Estimated by a model fitted to DFT

According to ML-HSE06, a Ti atom occupying a Ga site paired with an extra, interstitial Li atom in zinc-blende GaP in F-43m (remark: shallow levels aren't counted) has a ε(+2/+1) − E_V of 0.59 eV.
At the ML-estimated HSE06 level, a N interstitial beside a H atom at an interstitial site in bixbyite Sc2O3 shows a binding energy for E_F pinned at mid-gap of 1.16 eV.
According to surrogate HSE06, As on Si's site next to interstitial Fe in 4H-SiC (remark: shallow levels aren't counted) has a transition level for +1/0 relative to the VBM of 3.05 eV.
At the ML-estimated r2SCAN level, the interstitial Be atom, q = 0 in BN in F-43m (zinc-blende) shows a long-range migration barrier of 1.39 eV.
According to ML-HSE06, C on O's site next to W on Hf's site in baddeleyite-type HfO2 has a binding energy for C_O(+6) + W_Hf(+2) → C_O–W_Hf(+8) of -2.31 eV.
At the surrogate HSE06 level, Ag on Si's site next to interstitial C in silicon shows a binding energy for E_F pinned at mid-gap of 1.44 eV.
According to ML-HSE06, interstitial nitrogen beside germanium replacing a titanium atom in rutile (TiO2) (remark: shallow levels aren't counted) has a transition level above valence band (0/-1) of 2.08 eV.
At the ML-predicted HSE06 level, Be substituting for Si next to Se replacing an O atom in α-quartz SiO2 (remark: shallow levels aren't counted) shows a location of ε(0/-1) above the valence band edge of 3.8 eV.
According to ML-predicted HSE06, a single C atom replacing Ce immediately neighbouring a single P atom replacing Ce in fluorite CeO2 has an energy released by the reaction C_Ce(+2) + P_Ce(+1) → C_Ce–P_Ce(+3) of 1.26 eV.
At the ML-HSE06 level, P on Te's site next to Ta on Cd's site in zinc-blende CdTe shows an equilibrium binding energy at the valence band's top of 0.24 eV.
According to surrogate HSE06, P occupying one Ga site paired with Mg substituting for Ga at nearest-neighbour distance in wurtzite GaN in P63mc has a reaction energy gain for Mg_Ga(-1) + P_Ga(+2) → Mg_Ga–P_Ga(+1) of 1.06 eV.
At the ML-HSE06 level, La on Zn's site next to Mg on Zn's site in wurtzite ZnO shows a binding energy (positive if they attract) (La_Zn(+1) + Mg_Zn(0) → La_Zn–Mg_Zn(+1)) of 0.02 eV.
At the ML-estimated HSE06 level, one Zr atom in place of a host Ga atom next to Sn on the Ga sublattice in zinc-blende GaAs in F-43m shows a neutral complex dissociation energy of -0.26 eV.
At the surrogate HSE06 level, Sc on Ga's site next to interstitial O in crystalline InGaZnO4, with Ga and Zn ordered in rows shows a binding energy (attraction positive) for Sc_Ga(0) + O_i(+1) → Sc_Ga–O_i(+1) of 0.29 eV.
At the ML-predicted r2SCAN level, interstitial Cr atoms [+2] in AlN (wurtzite) shows a migration barrier of 2.4 eV.
At the ML-predicted HSE06 level, Lu at a site normally held by Si immediately neighbouring Al at a site normally held by Hf in HfSiO4 in I41/amd shows a charge-neutral pair binding energy of 1.54 eV.
At the estimated HSE06 level, La on O's site next to Na on La's site in hexagonal La2O3 shows a binding energy (positive if they attract) (La_O(0) + Na_La(-2) → La_O–Na_La(-2)) of 1.09 eV.
At the ML-r2SCAN level, fluorine migration by the vacancy mechanism in SrTiO3 in I4/mcm (tetragonal, on O's site, paired with a vacancy of O, charge +1) shows a rate-limiting migration barrier of 1.78 eV.
According to surrogate r2SCAN, migration of interstitial Ni in Al2O3 in C2/m (θ-phase, charge +1) has a migration barrier of 0.16 eV.
At the ML-HSE06 level, Ti on Zn's site next to W on Zn's site in zinc-blende ZnS shows a binding energy (positive if they attract) (Ti_Zn(0) + W_Zn(0) → Ti_Zn–W_Zn(0)) of 0.36 eV.
At the ML-estimated HSE06 level, a nearest-neighbor pair of a N atom occupying an O site and Ag replacing a Hf atom in HfZrO4 in Pc (an ordered alloy) shows a binding energy (positive if they attract) (between neutral defects) of 3.96 eV.
At the surrogate HSE06 level, Zn on the La site beside substitutional W on the La sublattice in rhombohedral LaAlO3 shows an association energy for W_La(+3) + Zn_La(-1) → W_La–Zn_La(+2) of 0.87 eV.
According to ML-estimated r2SCAN, W on the N site paired with a N vacancy in rock-salt TiN has an activation energy for migration of 4.11 eV.
At the surrogate r2SCAN level, C_int, q = 0 in Si3N4 (β-phase) shows a migration barrier of 1.17 eV.